Estimated by a model fitted to DFT

SiC [P63mc], interstitial P, q = +1, 4H | ML-estimated r2SCAN | energy barrier for diffusion (excluding formation): 1.76 eV
α-Al2O3, Re on Al's site next to interstitial Co | estimated HSE06 | binding energy (positive if they attract) (between neutral defects): 1.84 eV
monoclinic HfO2, Ta_Hf substitution next to an extra, interstitial copper atom | estimated HSE06 | binding energy at E_F = the host's own trapped hole's level: -0.83 eV